Estimates for ideal, clean interfaces

Q: What does ML-predicted r²SCAN+rVV10 give for LuRh2 (100) on top of Zr3GeO8 (001) (remark: this method failed a lab check: work of separation)?
A: The work of separation is 2.8 J/m².

Task: estimate the ML-predicted r²SCAN+rVV10 result for Cu2SiS3 (010) on top of ZrS2 (0001).
Answer: work of separation 0.2 J/m²